Surrogate-model predictions

[ML-estimated r2SCAN+rVV10] trigonal GeO2 (10-11) covered by Nb5Si3 (110) (remark: this method failed a lab check: work of separation): work of separation per unit area = 3.45 J/m2
[ML-estimated r2SCAN+rVV10] Ir (100) covered by YGe (001): work of separation per unit area = 4.09 J/m2
[ML-estimated r2SCAN+rVV10] Cmcm SrSn(001) on Pm-3m MgAu(100): work of separation per unit area = 1.71 J/m2
[ML-estimated r2SCAN+rVV10] AlAsO4 (0001) covered by PrMg (111) (remark: this method failed a lab check: work of separation): work of separation per unit area = 2.72 J/m2
[ML-estimated r2SCAN+rVV10] P4/nmm BiOBr(001) on I-42d CuPN2(101): work of separation per unit area = 0.46 J/m2
[ML-estimated r2SCAN+rVV10] NbB2 (11-20) covered by IrO2 (101): work of separation per unit area = 3.57 J/m2
[ML-estimated r2SCAN+rVV10] SrRuO3 (010) covered by NbRh3 (100): work of separation per unit area = 4.6 J/m2
[ML-estimated r2SCAN+rVV10] P-3m1 Ag2F(01-11) on Fm-3m Al(100): work of separation per unit area = 2.15 J/m2
[ML-estimated r2SCAN+rVV10] SiO2 (100) (I-42d) covered by MnSb (10-10) (remark: this method failed a lab check: work of separation): work of separation per unit area = 1.53 J/m2
[ML-estimated r2SCAN+rVV10] NdSe2 (100) covered by Nb2Se9 (010): work of separation per unit area = 0.6 J/m2
[ML-estimated r2SCAN+rVV10] P-6m2 ZrTe(11-20) on Cmce Ga(001): work of separation per unit area = 1.36 J/m2
[ML-estimated r2SCAN+rVV10] Ir4Si5 (100) covered by V (111): work of separation per unit area = 4.91 J/m2
[ML-estimated r2SCAN+rVV10] Fm-3m Ag(111) on Fm-3m TbN(100) (remark: this method failed a lab check: work of separation): work of separation per unit area = 1.24 J/m2
[ML-estimated r2SCAN+rVV10] R-3 Mo3Te4(11-20) on R3m InSe(0001) (remark: this method failed a lab check: work of separation): work of separation per unit area = 0.19 J/m2
[ML-estimated r2SCAN+rVV10] Co(0001) on TiO2(001) (brookite structure) (remark: this method failed a lab check: a work of adhesion's change between two substrates): interface separation energy = 1.56 J/m2
[ML-estimated r2SCAN+rVV10] P4/mmm MnIr(110) on P21/c La2SiO5(100) (remark: this method failed a lab check: work of separation): work of separation per unit area = 1.31 J/m2
[ML-estimated r2SCAN+rVV10] P-421c Pd4Se(100) on P2/c YTaO4(001) (remark: this method failed a lab check: work of separation): work of separation per unit area = 1.22 J/m2
[ML-estimated r2SCAN+rVV10] Al (111) deposited on α-MoB-structured MoB (112) (remark: this method has passed no lab check, and failed one on pairs that react): interface separation energy = 3.07 J/m2
[ML-estimated r2SCAN+rVV10] Ta3N5 (001) covered by NaLuS2 (0001): work of separation per unit area = 1.05 J/m2
[ML-estimated r2SCAN+rVV10] Ni (001) deposited on B-terminated aluminium diboride-structured MgB2 (0001) (remark: this method has passed no lab check, and failed one on pairs that react): interface separation energy = 5.28 J/m2
[ML-estimated r2SCAN+rVV10] Ti2AlC (0001) covered by Hf3Si2 (111): work of separation per unit area = 3.8 J/m2
[ML-estimated r2SCAN+rVV10] CuAu(101) on MgF2(100) (rutile structure) (remark: this method failed a lab check: a work of adhesion's change between two substrates): interface separation energy = 0.39 J/m2
[ML-estimated r2SCAN+rVV10] NdZn (111) covered by CoGa3 (001): work of separation per unit area = 2.75 J/m2
[ML-estimated r2SCAN+rVV10] ErMg (111) covered by PdCu3 (111): work of separation per unit area = 3.13 J/m2
[ML-estimated r2SCAN+rVV10] Gd3NbO7 (100) covered by LuIr2 (110) (remark: this method failed a lab check: work of separation): work of separation per unit area = 2.43 J/m2
[ML-estimated r2SCAN+rVV10] Na (110) deposited on ilmenite-structured MgTiO3 (0001) (remark: this method failed a lab check: a work of adhesion's change between two substrates): interface separation energy = 1.02 J/m2
[ML-estimated r2SCAN+rVV10] Ta (111) covered by NbIr (110): work of separation per unit area = 5.42 J/m2
[ML-estimated r2SCAN+rVV10] CrO2 (110) covered by ErMg (110): work of separation per unit area = 4.6 J/m2
[ML-estimated r2SCAN+rVV10] YPtSb (110) covered by Ru (10-11) (remark: this method failed a lab check: work of separation): work of separation per unit area = 3.05 J/m2
[ML-estimated r2SCAN+rVV10] Ce(111) on TaN(11−20) (ε-TaN structure) (remark: this method has passed no lab check, and failed one on pairs that react): interface separation energy = 3.2 J/m2
[ML-estimated r2SCAN+rVV10] P63/mmc Mg(10-11) on P-62m Pt2Ge(11-21): work of separation per unit area = 2.89 J/m2
[ML-estimated r2SCAN+rVV10] Cmcm YSi(111) on P4/mbm Nb3Si2(100): work of separation per unit area = 2.84 J/m2